| compound | method | remark | formation energy [eV/atom] |
|---|---|---|---|
| a-Ga<sub>0.42</sub>Y<sub>0.31</sub>Al<sub>0.27</sub>O<sub>1.054</sub>N<sub>0.297</sub> | ML-DFT-r2SCAN | a learned potential made the glass | -2.52 |
| a-Ti<sub>0.5</sub>Si<sub>0.42</sub>Ta<sub>0.08</sub>O<sub>1.02</sub>N<sub>0.68</sub> | ML-DFT-r2SCAN | a learned potential made the glass | -2.13 |
| a-(Al<sub>2</sub>O<sub>3</sub>)<sub>0.642</sub>(Ta<sub>2</sub>O<sub>5</sub>)<sub>0.151</sub>(Y<sub>2</sub>O<sub>3</sub>)<sub>0.094</sub>(SiO<sub>2</sub>)<sub>0.113</sub> | ML-DFT-r2SCAN | a learned potential made the glass | -3.15 |
| a-Ge<sub>37</sub>Si<sub>12</sub>As<sub>17</sub>Se<sub>34</sub> | ML-r²SCAN+D3 | a learned potential made the glass | -0.06 |